{"compound": "ZrNbO4", "space_group": "C2/m", "method": "ML-r²SCAN+U", "vibrational Helmholtz energy A_vib at 298 K [meV atom⁻¹]": 40}